Surrogate-model predictions

Calculations on substitutional Al on the Si site paired with Y at a site normally held by Si at nearest-neighbour distance in β-Si3N4 with estimated HSE06 (remark: shallow levels aren't counted) yield a -1/-2 thermodynamic level below the CBM of 4 eV. Calculations on the 1NN complex of a single Te vacancy with an interstitial F atom in zinc-blende ZnTe with ML-HSE06 (remark: shallow levels aren't counted) yield an energy of the +1/-1 transition below the conduction band bottom of 0.86 eV.